Note: every value here is a machine-learned estimate of the named method's result; none was calculated or measured. Some random noise has been added.

For the pair binding energy for neutral defects (positive means attraction) for substitutional Be on the Si site next to a Co interstitial (Be_Si–Co_i) in zinc-blende Si0.5Ge0.5 (No. 216, ordered arrangement of the alloy atoms), the ML-predicted HSE06 value is 1.82 eV.
With exchange and correlation described by ML-predicted HSE06, the binding energy (positive if they attract) (between neutral defects) for Nb_Si–Au_Ge in zinc-blende GeSi (alloy in an ordered configuration) is 1.50 eV.
The ML-predicted HSE06 result for the binding energy (neutral defects, energy cost of separating the pair) of a Sc_{i}-In_{Si} pair in diamond cubic elemental silicon is about 2.14 eV.
According to ML-predicted HSE06, the interstitial-to-cluster binding energy for an interstitial C atom attached to the Te2V cluster in diamond-cubic Ge (Fd-3m) (remark: all defects neutral) equals about 2.4 eV.
Entry for a pair made of a Ca atom occupying a Si lattice site and S at an interstitial site in zincblende Si$_{0.5}$Ge$_{0.5}$ (No. 216, an ordered alloy): ML-predicted HSE06 binding energy (positive if they attract) (between neutral defects) = 1.92 eV.
For reference, the ML-predicted HSE06 pairing energy (neutral pair from neutral constituents, positive if bound) for the complex formed by a substitutional Li atom and the Ta interstitial in silicon-I is 2.8 eV.
Result for the complex formed when Ag at an interstitial site joins the vacancy-centred BiV cluster in Si-I, ML-predicted HSE06 level, sequential binding energy (energy with which the preformed neutral cluster holds one further neutral interstitial): 3.6 eV.
Checked the ML-predicted HSE06 trap binding energy (last interstitial only, all species neutral, positive if trapped) for the defect in diamond cubic Si (Fd-3m) made by adding the Li_i defect to the C4V complex and got 3.33 eV.
